Surrogate-model predictions

zinc blende AsGa [F4̄3m], complex formed by interstitial hydrogen and calcium incorporated on the gallium sublattice
functional: ML-HSE
association energy (Ca(Ga)′ + Hᵢ• → (Ca(Ga)-Hᵢ)×, positive if bound): 0.79 eV

wurtzite GaN [P63mc], Ca on Ga's site next to interstitial Co
functional: surrogate HSE
association energy (Ca(Ga)′ + Coᵢ•• → (Ca(Ga)-Coᵢ)•, positive if bound): 1.39 eV

2H-MoS₂ [P6₃/mmc], complex formed by interstitial lithium and chlorine incorporated on the sulfur sublattice
functional: estimated HSE
remark: shallow levels aren't counted
(2+/+) charge transition level above the VBM: 0.54 eV

α-Al2O3 [R-3c], In on Al's site next to Y on Al's site
functional: estimated HSE
association energy (EF = Ev + Eg/2, positive if bound): 0.05 eV

monoclinic HfO₄Zr [Pc], complex formed by indium incorporated on the zirconium sublattice and calcium incorporated on the hafnium sublattice, alloy with ordered site occupancy
functional: ML-HSE
association energy (Fermi level at the host's own trapped hole's level, positive if bound): 0.8 eV

rhombohedral perovskite AlLaO₃, complex formed by calcium incorporated on the lanthanum sublattice and beryllium incorporated on the aluminum sublattice
functional: estimated HSE
association energy (Be(Al)•• + Ca(La)′ → (Be(Al)-Ca(La))•, positive if bound): 0.51 eV

α-CaF₂, complex formed by carbon incorporated on the calcium sublattice and aluminum incorporated on the calcium sublattice
functional: estimated HSE
association energy (Al(Ca)• + C(Ca)′′ → (Al(Ca)-C(Ca))′, positive if bound): 1.54 eV

wurtzite AlN [P6₃mc], complex formed by tellurium incorporated on the nitrogen sublattice and tin incorporated on the aluminum sublattice
functional: ML-predicted HSE
association energy (Sn(Al)• + Te(N)• → (Sn(Al)-Te(N))••, positive if bound): -0.56 eV